Neural-network predictions for real and hypothetical materials (not first-principles results).

Formula, Method, Remark, E-modulus [GPa]
amorphous Co80B17Zr3, ML-r2SCAN meta-GGA, a learned potential made the glass; the modulus is about 15% above a fully relaxed glass's, 170